Surrogate-model predictions for real and hypothetical materials (not calculations)

formula	space group	method	predicted band gap E_g [eV]
Mg13AlS7Se7	R3	ML-HSEsol	1.5
CdSiN2	I-42d, tetragonal	ML-HSE	3.0
Ba15VMg16Pt16	P1, triclinic	ML-HSE	0.0
Bi2Re3O12	P-3m1, trigonal	ML-HSE	0.0
F7Cr(O2)8	Cm, monoclinic	ML-PBE0	3.1
Y3GaS6	Ia-3	ML-HSE	1.3
Cu5GaSe4	I-42m, tetragonal	ML-HSE	0.4
Rb4Sr3Br10	I4/mmm	ML-HSE	5.3
Rb2AuBi	Cmcm, orthorhombic	ML-HSE	1.4
NbNiSe2	Pm-3m, cubic	ML-HSE	0.0
Cs3Ba2USe6	C2/m, monoclinic	ML-HSE	2.3
LiMgCd3InO6	Fdd2, orthorhombic	ML-HSE	2.1
C8H6BrNS2	P2_1, monoclinic	ML-HSE	3.3
Ba2YInP2S8	Cmc2_1, orthorhombic	ML-HSE	2.2
PdNbO4	P2_1/c, monoclinic	ML-HSE	1.3
SiTeS	P1	ML-HSE	2.3